Approximate values: calculated results with some random noise added.

What does approximate DFT-HSE06 give for the metastable transition level ε(4-/5-) measured down from the CBM of Al on Hf's site next to Ti on Hf's site in HfO2 (Pca21)? 0.40 eV.
For the junction between GaAs and Al$_{0.3125}$Ga$_{0.6875}$As$_{0.875}$Sb$_{0.125}$ (substrate: GaAs(110)), the valence-band offset (GaAs minus Al$_{0.3125}$Ga$_{0.6875}$As$_{0.875}$Sb$_{0.125}$) expected from approximate HSE06 + spin-orbit coupling is about -0.19 eV.
Property: interface segregation energy with respect to a bulk-like site in Si$_{0.5}$Ge$_{0.5}$; system: Na_i at the Si$_{0.5}$Ge$_{0.5}$/Si(110) heterointerface (1.19×10¹⁴ per cm²) (remark: the alloy is an ordered stand-in); approximate DFT-r2SCAN value: about -0.02 eV.
What does approximate DFT-HSE06 give for the E$_b$ (neutral defects, energy cost of separating the pair) of the ($\mathrm{Al_{Zn}}$ + $\mathrm{V_{Zn}}$) complex in ZnGaInO$_4$ (P2/m, an ordered alloy) (remark: the host may rearrange around v_Zn(0))? 2.4 eV.
The value we adopt for the approximate DFT-r2SCAN metastable transition level ε(0/-) measured from the VBM of the ($\mathrm{F_{O}}$ + $\mathrm{La_{Al}}$) complex in alpha-Al$_2$O$_3$ (R-3c) is 5.67 eV.
The approximate r2SCAN+rVV10 with HSE06 band edges functional places the conduction-band offset (HfSiO$_4$ minus LaAlO$_3$) for I41/amd HfSiO4(101) on Pm-3m LaAlO3(110) at about 1.61 eV.
Note that the approximate r2SCAN+rVV10 work of separation (WoS) for CaTiO$_3$(001) [Pnma] with a MgF$_2$(100) [P4$_2$/mnm] overlayer is 1.9 J/m^2.
Density functional theory with approximate DFT-r2SCAN puts the segregation energy at the most favorable site for Be in Cu at 400 K at -0.9 eV.
The predicted lowest obtained energy ΔE$_{min}$ at 4.81 Å defect spacing and charge 0, measured from the closest-pair configuration for the ($\mathrm{Al_{Zr}}$ + $\mathrm{F_{O}}$) complex in monoclinic ZrO$_2$, using approximate DFT-r2SCAN, is 0.6 eV.
Applied to the ($\mathrm{Al_{Ga}}$ + $\mathrm{V_{In}}$) complex in ZnGaInO$_4$ (P2/m, an ordered alloy) (remark: the host may rearrange around Al_Ga–v_In(0); Al_Ga–v_In can rearrange into a lower defect; the host may rearrange around v_In(0)), approximate PBE0 gives the E$_b$ ($\mathrm{Al_{Ga}}^{×}$ + $\mathrm{V_{In}}^{×}$ ⇌ ($\mathrm{Al_{Ga}}$–$\mathrm{V_{In}}$)$^{×}$, energy cost of separating the pair) as about -0.35 eV.
Q: What is the approximate DFT-r2SCAN highest transition state energy for dopant hopping for Zn migration by the vacancy mechanism in Ir (Fm-3m, fcc, on Ir's site, paired with a vacancy of Ir)? A: about 0.6 eV.
For the InAs/GaSb(001) heterostructure with an interfacial Sb atom replaced by Se (1.33×10¹⁴ per cm²), the interface segregation energy with respect to a bulk-like site in GaSb expected from approximate DFT-r2SCAN is -0.32 eV.
